Surrogate-model predictions for known or invented materials (not calculations)

We ran ML-r2SCAN+rVV10 on glassy (SiO2)0.649(MgO)0.22(Al2O3)0.047(SrO)0.084 (remark: a learned potential made the glass) and found that its modulus of elasticity is 77 GPa.
We ran ML-r2SCAN+rVV10 with HSE06 band edges on cubic C(100)/monoclinic HfSe3(001) and found that its valence band offset ΔE_v (positive if lower in HfSe3) is -0.78 eV.
When Sr4PtO6 (R-3c) is calculated with ML-DFT-r2SCAN, the hole effective mass m_h* is 2.29 m_0.
When Pd9AuAl2 (No. 123) is calculated with ML-DFT-r2SCAN, the predicted VBM–CBM gap is 0.00 eV.